Predictions of a model fitted to DFT (not first-principles results).

ML-DFT (r2SCAN) predicts that the (011) surface of Ba3Sr7 in Amm2 has a surface energy of 0.3 J/m2. ML-r2SCAN+rVV10 gives the (111) surface of Tl2Sr2US6 in C2/m a surface energy of 0.4 J/m2.